Estimated by a model fitted to DFT

{"compound": "CuAu-I ordered InGaAs2", "space_group": "P-4m2", "system": "Mo on Ga's site next to interstitial vanadium (V, which isn't a vacancy), an ordered alloy", "method": "ML-predicted HSE06", "remark": "shallow levels aren't counted", "(+1/0) CTL above the VBM [eV]": 0.56}
{"compound": "BeO", "system": "-1 state of Au on interstitial sites, wurtzite", "method": "ML-r2SCAN", "diffusion barrier [eV]": 0.88}
{"compound": "4H-SiC", "space_group": "P63mc", "system": "B_C substitution paired with a Mg_Si substitution", "method": "surrogate HSE06", "complex binding energy, B_C(0) + Mg_Si(0) → B_C–Mg_Si(0) [eV]": 1.4}
{"compound": "α-quartz SiO2", "system": "complex of aluminum on the silicon site and interstitial beryllium", "method": "estimated HSE06", "E_B (neutral) [eV]": 4.41}
{"compound": "zinc-blende GaAs", "system": "C_As-N_i complex", "method": "ML-predicted HSE06", "binding energy for C_As(-1) + N_i(+1) → C_As–N_i(0) [eV]": 1.22}
{"compound": "wurtzite ZnO", "system": "B on Zn's site next to Cl on O's site", "method": "ML-predicted HSE06", "neutral binding energy [eV]": -0.3}
{"compound": "Hf0.5Zr0.5O2 in hafnia's polar orthorhombic form, with Hf and Zr in alternate (001) planes", "system": "complex of the Al-on-Hf substitution and substitutional In on the Hf site at nearest-neighbour separation", "method": "ML-predicted HSE06", "remark": "shallow levels aren't counted", "transition level above valence band (0/-2) [eV]": 1.48}
{"compound": "beta-Ga2O3", "system": "Mn on the Ga sublattice in the first coordination shell of the Si-on-Ga substitution", "method": "surrogate HSE06", "remark": "shallow levels aren't counted", "+3/+2 charge-state transition energy above the VBM [eV]": 0.27}
{"compound": "β-Si3N4", "system": "O substituting for N paired with a vanadium interstitial defect", "method": "estimated HSE06 hybrid DFT", "remark": "shallow levels aren't counted", "charge-state transition level (+1/0) referenced to the VBM [eV]": 3.09}
{"compound": "bixbyite In2O3", "system": "Sn on the In sublattice directly beside a single Re atom replacing In", "method": "estimated HSE06", "neutral binding energy [eV]": -0.27}
{"compound": "2H-WSe2", "system": "nearest-neighbour pair of the Cd-on-W substitution and the P_Se substitutional defect", "method": "ML-estimated HSE06", "remark": "shallow levels aren't counted", "+1/0 level, VBM-referenced [eV]": 0.04}
{"compound": "BAs", "space_group": "F-43m", "system": "interstitially diffusing Mo in the +3 charge state, zinc-blende", "method": "ML-predicted r2SCAN", "hopping barrier for long-range diffusion [eV]": 2.64}
{"compound": "alpha-Al2O3", "space_group": "R-3c", "system": "N_O-Na_i complex", "method": "surrogate HSE06", "binding energy (positive if they attract) (N_O(-1) + Na_i(+1) → N_O–Na_i(0)) [eV]": 0.72}
{"compound": "wurtzite GaN", "space_group": "P63mc", "system": "interstitial Ga next to interstitial Ga", "method": "ML-estimated HSE06", "charge-neutral pair binding energy [eV]": 1.37}
{"compound": "diamond-cubic Ge", "system": "first-neighbour pair formed by the Au_Ge substitutional defect and P on the Ge sublattice", "method": "surrogate HSE06", "binding energy for Au_Ge(-1) + P_Ge(+1) → Au_Ge–P_Ge(0) [eV]": 0.7}
{"compound": "Sc2O3", "space_group": "Ia-3", "system": "F_O–V_O complex in the +1 charge state, bixbyite", "method": "ML-predicted r2SCAN", "migration enthalpy [eV]": 2.67}
{"compound": "diamond (C)", "system": "complex of an extra Na atom between lattice sites and Be occupying one C site at nearest-neighbour separation", "method": "ML-estimated HSE06", "remark": "shallow levels aren't counted", "transition level above valence band (+1/0) [eV]": 0.56}
{"compound": "NiSi", "system": "Be substituting Ni and migrating via a Ni vacancy, orthorhombic", "method": "surrogate r2SCAN", "migration barrier [eV]": 2.26}
{"compound": "diamond cubic Si", "space_group": "Fd-3m", "system": "substitutional silver on the silicon sublattice next to a silicon vacancy", "method": "surrogate HSE06", "neutral-state association energy [eV]": 3.02}
{"compound": "rhombohedral LiTaO3", "system": "Ga interstitial [+1]", "method": "estimated r2SCAN", "activation energy for migration [eV]": 1.21}
{"compound": "monoclinic HfO2", "space_group": "P21/c", "system": "Li_Hf substitutional defect next to Mn at a site normally held by Hf", "method": "estimated HSE06", "remark": "shallow levels aren't counted", "+1/0 thermodynamic level (from VBM) [eV]": 0.79}
{"compound": "La2O3", "system": "-1 state of Ga_i, hexagonal", "method": "ML-estimated HSE06", "migration barrier [eV]": 0.81}
{"compound": "monoclinic ZrO2", "system": "Ta atom at an interstitial site [+1]", "method": "estimated r2SCAN", "migration barrier [eV]": 2.64}
{"compound": "tetragonal SrTiO3", "system": "Br substituting for O and the H interstitial on neighbouring sites", "method": "surrogate HSE06", "complex binding energy with E_F at the conduction band's bottom [eV]": -0.05}